zirconium palladium germanide (ZrPd7Ge2) [I4/mmm] by ML-r2SCAN meta-GGA -> reflectance (450 nm) 58.4 %
Hf4Si3Ge4Ru8 [Immm] by ML-r2SCAN meta-GGA -> reflectance (450 nm) 47.9 %
YSiZnIn [F-43m] by ML-r2SCAN meta-GGA -> reflectance (450 nm) 63.9 %
cobalt niobium selenide (CoNb4Se8) [P63/mmc] by ML-r2SCAN meta-GGA -> reflectance (450 nm) 40.0 %
intermetallic Sr2Ca2Ti3 [Cmmm] by ML-r2SCAN meta-GGA -> reflectance (450 nm) 54.7 %
Ba21La3Mg14Zn2 [C2/m] by ML-r2SCAN meta-GGA -> reflectance (450 nm) 51.4 %
intermetallic CoNiIr2 [I4/mmm] by ML-r2SCAN meta-GGA -> reflectance (450 nm) 71.5 %
intermetallic Sr2GaRu [Cmcm] by ML-r2SCAN meta-GGA -> reflectance (450 nm) 48.0 %